To the reader: each result here is what a machine-learned model estimates the named functional would give, not a calculation or measurement. Some random noise has been added.

As for Ta<sub>i</sub>–Sc<sub>i</sub> in zincblende Si<sub>0.5</sub>Ge<sub>0.5</sub> (alloy in an ordered configuration), the complex binding energy for neutral pair from neutral constituents (positive means attraction) with ML-predicted HSE06 hybrid DFT comes out at 1.48 eV.
With ML-predicted r2SCAN meta-GGA, the segregation energy (minimum dopant energy over interface sites minus its energy within the semiconductor) for Al on SiGe(110) with gallium at a site normally held by Si at the interface (remark: an idealized interface) is -0.53 eV.
Within the ML-predicted r2SCAN meta-GGA approximation, the dopant segregation energy (positive if the dopant prefers the semiconductor interior to every interface site) for the Sr5Ge3 (relaxed from COD 8101451)/Si(110) heterointerface hosting a substitutional aluminum atom (remark: an idealized interface) takes the value -1.3 eV.
For the bulk-to-interface transfer energy (dopant energy at the best interface site minus that in the semiconductor) for a single ruthenium interstitial at the interface of Si(001) with an overlayer of K (bcc) (remark: an idealized interface), the ML-predicted r2SCAN meta-GGA value is -0.40 eV.
Result for an oxygen vacancy neighboring a rhenium atom occupying a tin lattice site in cassiterite (SnO₂), ML-predicted HSE06 hybrid DFT level, binding energy (positive if they attract) (between neutral defects): 1.0 eV.
For Pd-ended PdCoO2(0001) covered first with sulfur at a dose of 6.3e14 cm^-2 and then with Ru(0001) (remark: this method has passed no lab check, and failed one on pairs that react), ML-predicted r2SCAN+rVV10 gives the film-substrate work of separation (including relaxation, with the impurity remaining on the surface where it is more stable) as 2.8 J/m^2.
In the case of an extra ruthenium atom between lattice sites at the interface of RuO2 (rutile type) on Si(110) (remark: an idealized interface), the segregation energy (dopant energy at the best interface site minus that inside the semiconductor) from ML-predicted r2SCAN meta-GGA is about -0.2 eV.
We consider a vacancy of Sr next to P on O's site in tetragonal SrTiO3 (I4/mcm), for which the ML-predicted HSE06 hybrid DFT E_bind for neutral pair from neutral constituents (energy released on pairing) is about 3.3 eV.
For reference, the ML-predicted HSE06 hybrid DFT E_bind (neutral defects, isolated defects minus complex) for the (Te_As + Pt_i) complex in CuAu-I ordered In0.5Ga0.5As (compositionally ordered alloy) is 0.20 eV.
For a system consisting of a vacancy decorated with one C and two Bi on adjacent substitutional sites in Si (silicon) (remark: all defects neutral), the ML-predicted HSE06 hybrid DFT overall binding energy is 4.19 eV.
